At the ML-r²SCAN level, amorphous Al0.94Zr0.06Ox (remark: a learned potential made the glass) shows a static dielectric constant of 9.
According to ML-r²SCAN, melt-quenched amorphous HfAlON (30.5 at.% Hf, 4.2 at.% Al, 61.4 at.% O and 3.9 at.% N) (remark: a learned potential made the glass) has a static dielectric constant of 19.
According to ML-r²SCAN, melt-quenched amorphous titanium tantalum silicon oxide (Ta/(Ti+Ta+Si) = 0.42, Si/(Ti+Ta+Si) = 0.08) (remark: a learned potential made the glass) has a static dielectric constant of 21.
At the ML-r²SCAN level, melt-quenched amorphous hafnium barium lanthanum oxide (Ba/(Hf+Ba+La) = 0.31, La/(Hf+Ba+La) = 0.11) (remark: a learned potential made the glass) shows a static dielectric constant of 17.
At the ML-r²SCAN level, melt-quenched amorphous AlYBiON (21.6 at.% Al, 13.5 at.% Y, 7.2 at.% Bi, 46.2 at.% O and 11.5 at.% N) (remark: a learned potential made the glass) shows a static dielectric constant of 15.
At the ML-r²SCAN level, melt-quenched amorphous silicon tin zinc oxide (Sn/(Si+Sn+Zn) = 0.25, Zn/(Si+Sn+Zn) = 0.18) (remark: a learned potential made the glass) shows a static dielectric constant of 7.2.
According to ML-r²SCAN, melt-quenched amorphous scandium niobium oxide (Sc0.93Nb0.07O1.57) (remark: a learned potential made the glass) has a static dielectric constant of 21.
At the ML-r²SCAN level, melt-quenched amorphous germanium barium titanium bismuth oxide (Ba/(Ge+Ba+Ti+Bi) = 0.2, Ti/(Ge+Ba+Ti+Bi) = 0.12, Bi/(Ge+Ba+Ti+Bi) = 0.1) (remark: a learned potential made the glass) shows a static dielectric constant of 11.
At the ML-r²SCAN level, melt-quenched amorphous aluminum lanthanum titanium oxide (La/(Al+La+Ti) = 0.33, Ti/(Al+La+Ti) = 0.23) (remark: a learned potential made the glass) shows a static dielectric constant of 17.
According to ML-r²SCAN, melt-quenched amorphous Ge-Se-Si (40 at.% Se and 18 at.% Si, balance Ge) (remark: a learned potential made the glass) has a static dielectric constant of 15.
At the ML-r²SCAN level, amorphous Ti87W13 oxide (remark: a learned potential made the glass) shows a static dielectric constant of 28.
According to ML-r²SCAN, amorphous In57Y30Mn13 oxide (remark: a learned potential made the glass) has a static dielectric constant of 17.